Surrogate-model predictions

When Cr(i) with charge +2 in monoclinic ZrO2 is calculated with estimated r2SCAN, the migration barrier is 2.62 eV.
When Ca in interstitial configuration, q = +2 in SiC (4H) is calculated with ML-estimated HSE06, the migration enthalpy is 2.3 eV.
We ran ML-r2SCAN on interstitial Ni diffusion in Al2O3 (R-3c) (corundum, charge +1) and found that its energy barrier for diffusion (excluding formation) is 2.07 eV.
When B migration by the interstitial mechanism in GeO2 (P42/mnm) (rutile, charge +3) is calculated with estimated HSE06, the migration barrier is 0.97 eV.